These calculated values have been blurred a little, so none is exact

With approximate HSE06, we obtain for Sn on Zn's site next to Sn on Zn's site in wurtzite ZnO [P63mc] a binding energy Eb (energy released on pairing) for Sn_Zn⁺¹ + Sn_Zn⁺¹ -> (Sn_Zn-Sn_Zn)⁺² of 0.53 eV.